Crystal  Symmetry  Case  Theory  Remark  Result
Cu2InAlTe4  I-42m  interstitial B  an ML model of the study of a defect (r2SCAN, against HSE06's band edges)  further charges may be stable  mid-gap defect formation energy in the most favourable chemical-potential limit 3.7 eV
MgGeP2  I-42d  Ge on Mg's site, in the growth that favours it most  ML-r2SCAN with HSE06 band edges  further charges may be stable  ΔHf (EF = E_VBM + Eg/2) 1.2 eV
ordered InAs0.75P0.25  P-43m, No. 215  As on the In site, in the growth limit that most favours this defect  ML-r2SCAN+rVV10 with HSE06 band edges  further charges may be stable  ΔHf (EF = E_VBM + Eg/2) 1.2 eV
K4V2O3(SO4)4  P-1, No. 2  Zr substitutional on vanadium, in the growth limit that most favours this defect  ML-r2SCAN with HSE06 band edges  further charges may be stable  ΔHf (EF = E_VBM + Eg/2) 2.3 eV